Approximate values from a learned model for known or invented materials (not simulated directly):

When ThSiNi2Ir (P4) is calculated with ML-r²SCAN, the width of the photon-energy range with hyperbolic dispersion is 0.000 eV. When rhombohedral Hf₂SRe₂ (R3̄m, #166) is calculated with ML-r²SCAN+rVV10, the width of the photon-energy range with hyperbolic dispersion is 0.000 eV. We ran ML-r²SCAN on V2Pd9Pt (P4/mmm) and found that its width of the photon-energy range with hyperbolic dispersion is 0.000 eV. When La14Y6Ge3Sb3Se14 (R-3m) is calculated with ML-r²SCAN+rVV10, the width of the photon-energy range with hyperbolic dispersion is 0.000 eV.